- Cl15MnPa6 [Fmm2, #42]: ML-r2SCAN shear elastic modulus 14.9 GPa
- Br6GdHg2Na [Fm-3m, #225]: ML-r²SCAN+rVV10 shear elastic modulus 6.6 GPa
- Ba3BiH2LiO9Si2 [P-421m, #113]: ML-r²SCAN+rVV10 shear elastic modulus 35.5 GPa
- Co6O12SrZn2 [R-3m, #166]: ML-r2SCAN shear elastic modulus 88 GPa
- CoNi4Pd3 [I4/mmm, #139]: ML-r2SCAN shear elastic modulus 78 GPa
- ScZn4Zr3 [P4/mmm, #123]: ML-r2SCAN shear elastic modulus 49 GPa
- As4Ge2Sr3 [C2/c, #15]: ML-r²SCAN+rVV10 shear elastic modulus 30.3 GPa
- CoSiTe4 [P21, #4]: ML-r²SCAN+rVV10 shear elastic modulus 21.4 GPa
- C4Pt2Ti3W2 [P1, #1]: ML-r2SCAN shear elastic modulus 127 GPa
- ordered Ta0.5Nb1.5Se [C2/m, #12]: ML-r²SCAN+rVV10 shear elastic modulus 61 GPa
- Li3NbSeTe3 [R3m, #160]: ML-r2SCAN shear elastic modulus 4.58 GPa
- PdSnSe4 [C2/m]: ML-r²SCAN+rVV10 shear elastic modulus 23.7 GPa
- Mg2Ni7 [C2/m, #12]: ML-r2SCAN shear elastic modulus 73 GPa
- Au4Cs2Sn5ZnZr3 [P21/c, #14]: ML-r2SCAN shear elastic modulus 17.8 GPa
- CuNi2O7Y [Cc, #9]: ML-r²SCAN+U shear elastic modulus 72 GPa
- GeO4Se [Pnma, #62]: ML-r²SCAN+U shear elastic modulus 49 GPa